ZrO2(210) (polar orthorhombic hafnia structure) covered by Cu(001); ML-r²SCAN+rVV10 (remark: this method failed a lab check); W_sep: 1.19 J/m^2